ML estimates for known or invented materials (not simulated directly):

With ML-r2SCAN meta-GGA, we obtain for Rb3PrF6 (space group Pn-3m) a conduction-band effective mass of 0.56 mₑ.
Calculations on Se4Ge3 (space group P63/m) with ML-r2SCAN meta-GGA yield a bulk modulus K of 21.7 GPa.
Calculations on the (110) surface of SrCO3 (space group Pm-3m) (from the bulk band edges) with ML-r2SCAN meta-GGA yield an ionisation energy of 6.26 eV.
With ML-r2SCAN+rVV10 with HSE06 band edges, we obtain for the orthorhombic CrB(010)/tetragonal Si3Ge(110) [diamond structure (100)] interface (remark: this method failed a lab check) an n-type Schottky barrier height of 0.45 eV.
With ML-r2SCAN meta-GGA, we obtain for ZrNi3 on AlN(000-1) an interface energy E_int of 2.01 J/m².
Calculations on rhombohedral ordered Ga0.5Al0.5F3 (space group R-3, No. 148) with ML-DD-r2SCANH with spin-orbit coupling yield a predicted energy band gap of 11.26 eV.
Calculations on a S-on-Zn antisite (S_Zn) in monoclinic Hf6MgZn4Se9S8 (space group C2/c, No. 15) (in the growth that favours it most) with ML-r2SCAN+rVV10 with HSE06 band edges (remark: further charges may be stable) yield a formation energy for EF in the middle of the band gap of 1.85 eV.
With ML-r2SCAN meta-GGA, we obtain for the (111) surface of FeVAl2 (space group Fm-3m) a work function of 4.14 eV.
Calculations on amorphous ZrO2-Al2O3-La2O3 (30.4 mol% Al2O3 and 4.7 mol% La2O3, balance ZrO2) with ML-r2SCAN meta-GGA (remark: a learned potential made the glass) yield a dielectric constant κ (static) of 17.3.
Calculations on orthorhombic Na2S8O25 (space group Cmcm, No. 63) with ML-r2SCAN meta-GGA yield a formation energy per atom of -1.33 eV atom⁻¹.
Calculations on a BiScO3/SrSnO3 heterostructure, (001) orientation, at the in-plane lattice constant of BaSnO3 with an ML model of a dielectric-dependent hybrid + SOC (remark: this method failed a lab check) yield a conduction band discontinuity ΔEc (positive if higher in SrSnO3) of -0.63 eV.
Calculations on Ru(0001) on PdCoO2(01−11) (delafossite structure) with ML-r2SCAN+rVV10 (remark: this method failed a lab check) yield a work of separation (WoS) of 2.91 J/m².